# Surrogate-model predictions for possibly hypothetical materials (not calculations)

We ran ML-r2SCAN+U on Ni2Fe3RhO8 (R-3m) (at 300 K) and found that its tunnelling contribution as a percentage of thermal conductivity is 1.5.